Surrogate-model predictions

When V3Sn(100) (Pm-3n) deposited on NbRh3(100) (Pm-3m) is calculated with ML-estimated r2SCAN+rVV10, the interfacial work of separation is 4.7 J m⁻².
When TaB(111) with a V(110) overlayer is calculated with ML-estimated r2SCAN+rVV10 (remark: this method has passed no lab check, and failed one on pairs that react), the interfacial work of separation is 5.21 J m⁻².
When MoB(001) (I41/amd) deposited on LaSn3(110) (Pm-3m) is calculated with ML-estimated r2SCAN+rVV10, the interfacial work of separation is 2.07 J m⁻².
We ran ML-estimated r2SCAN+rVV10 on P63/mcm Y5Si3(10-10) on Fm-3m SnF3(110) (remark: this method failed a lab check: work of separation) and found that its interfacial work of separation is 3 J m⁻².
When Cu2SnTe3(121) (Imm2) deposited on AgInSe2(101) (I-42d) is calculated with ML-estimated r2SCAN+rVV10 (remark: this method failed a lab check: work of separation), the interfacial work of separation is 0.55 J m⁻².
We ran ML-estimated r2SCAN+rVV10 on Ag(100) (Fm-3m) deposited on MoGe2(101) (Pnma) and found that its interfacial work of separation is 2.15 J m⁻².
We ran ML-estimated r2SCAN+rVV10 on P4/mmm TiAlN2(110) [rock salt (100)] on Pnma CoB(110) and found that its interfacial work of separation is 2.73 J m⁻².
When Na(100) (Im-3m) deposited on Sr3As4(110) (Fdd2) is calculated with ML-estimated r2SCAN+rVV10 (remark: this method failed a lab check: work of separation), the interfacial work of separation is 0.62 J m⁻².
When I4/mmm KAgO(110) on P2/c Lu2WO6(001) is calculated with ML-estimated r2SCAN+rVV10, the interfacial work of separation is 1.14 J m⁻².
When CuS2(110) (Pa-3) deposited on GeTe(100) (Fm-3m) is calculated with ML-estimated r2SCAN+rVV10 (remark: this method failed a lab check: work of separation), the interfacial work of separation is 0.54 J m⁻².
We ran ML-estimated r2SCAN+rVV10 on La10Si8O3(10-10) (P6/mmm) deposited on PbSb2O6(11-20) (P-31m) (remark: this method failed a lab check: work of separation) and found that its interfacial work of separation is 2.7 J m⁻².
When Pa(110) (I4/mmm) deposited on Cs(100) (Im-3m) is calculated with ML-estimated r2SCAN+rVV10, the interfacial work of separation is 0.71 J m⁻².
When Pd(100) (Fm-3m) deposited on SrSb2O6(10-12) (P-31m) is calculated with ML-estimated r2SCAN+rVV10 (remark: this method failed a lab check: work of separation), the interfacial work of separation is 1.42 J m⁻².
When PtS(101) (P42/mmc) deposited on Rb2TeCl6(110) (Fm-3m) is calculated with ML-estimated r2SCAN+rVV10, the interfacial work of separation is 0.27 J m⁻².
We ran ML-estimated r2SCAN+rVV10 on TmIn3(111) (Pm-3m) deposited on MnSb(10-10) (P63/mmc) and found that its interfacial work of separation is 1.43 J m⁻².
When Cr2AlC(10-10) (P63/mmc) deposited on Ba2Nb5O9(001) (P4/mmm) is calculated with ML-estimated r2SCAN+rVV10, the interfacial work of separation is 1.22 J m⁻².